Surrogate-model predictions

Calculations on ScSe(100) (Fm-3m)/Tm2O2S(0001) (P-3m1) with ML-estimated r²SCAN+rVV10 (remark: this method failed a lab check: work of separation) yield an interfacial work of separation of 1.55 J m-2.